# Estimates from a network trained on simulations for known or invented materials

1. Mn2ZrS4 (C2/m, monoclinic): ML-r2SCAN meta-GGA product of electrical resistivity ρ and carrier mean free path λ 271 ×10⁻¹⁶ Ω m²
2. Sr2NiPt3Pd4 (P-4m2): ML-r2SCAN meta-GGA density of states at the Fermi level 0.687 per eV per atom
3. a-S0.65Sb0.2B0.15: ML-r2SCAN+rVV10 (remark: a learned potential made the glass) average distance between bonded atoms 2.279 Å
4. Zr2Ta3P2 (C2/m, monoclinic): ML-r2SCAN meta-GGA cohesive energy (E_coh) 6.88 eV/atom
5. Hf2GaFe9Cu4Pd12 (R-3m, rhombohedral): ML-r2SCAN meta-GGA optical dielectric constant (imaginary part, 633 nm) 21.4
6. Al8Zn4FeCu3 (Cmmm): ML-r2SCAN meta-GGA elastic stiffness constant C44 63.4 GPa
7. Na4AlZnGaNiF14 (Pnma, orthorhombic): ML-r2SCAN+U and HSE06 integrated intensity of the strongest infrared absorption band 542 km/mol
8. La2Rh3ZnPd4 (P-4m2): ML-r2SCAN meta-GGA elastic stiffness constant C12 106 GPa